About these data: all values are estimated by a machine-learned model of the named method and are neither calculated nor measured. Some random noise has been added.

ML-estimated DFT-HSE06 puts the binding energy (positive if they attract) (between neutral defects) for the (Vac_O–Cr_i) defect complex in HfZrO4 (Pc, an ordered alloy) at 0.8 eV.
When a defect pair of bromine at the fluorine position and an interstitial chromium atom (Br<sub>F</sub>–Cr<sub>i</sub>) in CaF<sub>2</sub> (No. 225) is treated with ML-estimated DFT-HSE06, the binding energy E<sub>b</sub> (neutral defects, positive if bound) is about -0.59 eV.
For the complex formed by a lanthanum substitutional and an oxygen substitutional in diamond cubic Si, the binding energy Eb for neutral defects (energy released on pairing) at the ML-estimated DFT-HSE06 level of theory is about 3.70 eV.
The predicted binding energy (positive if they attract) (between neutral defects) for the Li_{Hf}-Pd_{i} complex in ferroelectric orthorhombic hafnia, using ML-estimated DFT-HSE06, is 6.9 eV.
The table lists the ML-estimated r2SCAN+rVV10 relaxed interfacial work of separation for nickel(111) on baddeleyite-structured hafnium oxide (001) with Si at 0.40 monolayer coverage where the two meet (remark: this method failed a lab check: a work of adhesion's change between two substrates) as 1.8 J/m^2.
Entry for iridium(111) on B-ended titanium diboride (0001) with B impurities at 1.1e15 cm⁻² trapped beneath the film (remark: this method has passed no lab check, and failed one on pairs that react): ML-estimated r2SCAN+rVV10 relaxed adhesion energy (work per area to split the interface, minimized over which surface keeps the impurity) = 4.25 J/m^2.
This section concerns a single B interstitial sitting between the dinickel germanide film and the silicon(110) surface (remark: an idealized interface), whose bulk-to-interface transfer energy (dopant energy at the best interface site minus that in the semiconductor) in ML-estimated DFT-r2SCAN is -3.53 eV.
